Machine-learned estimates follow: all values approximate what the named method would give, and none is a calculation or measurement. Some random noise has been added.

Result for the Ru(0001)/Pd2Si(11-21) (Fe2P structure) interface with O at an areal density of 3.8 nm^-2 (remark: this method has passed no lab check, and failed one on pairs that react), surrogate r2SCAN+rVV10 level, interfacial work of separation (both surfaces relaxed, impurity retained by the one that binds it more strongly): 3.0 J/m².
Method: surrogate HSE06; property: pair binding energy; structure: the first-neighbour pair formed by Ru at a site normally held by B and the Mo interstitial in zinc-blende BAs (remark: all defects neutral); value: 1.20 eV.
For a monovacancy with two In and two S substituted in its first shell in silicon, surrogate HSE06 gives the cluster binding energy (isolated neutral vacancy and dopants minus the neutral cluster) as 8.32 eV.
For Re on the Si sublattice and Sc occupying one Ge site on neighbouring sites in SiGe, we find the surrogate HSE06 neutral-pair binding energy to be 2.11 eV.
Surrogate r2SCAN puts the best-site segregation energy (interface minus semiconductor interior) for one W atom in an interstitial position at the interface of Ge(110) with an overlayer of ZrC (remark: an idealized interface) at -3.3 eV.
